Neural-network predictions for known or invented materials.

Within ML-r2SCAN+rVV10 with HSE06 band edges, Mg replacing Na in Na2AuSb (space group No. 63) (remark: further charges may be stable) is found to have an ε(+/0) − Ev of 0.66 eV.